Surrogate-model predictions for possibly hypothetical materials (not first-principles results)

| formula | symmetry | theory | hole effective mass m$_p$* [m0] |
|---|---|---|---|
| rhombohedral gold(III) fluoride | R-3c, no. 167 | ML-DFT-r2SCAN | 0.53 |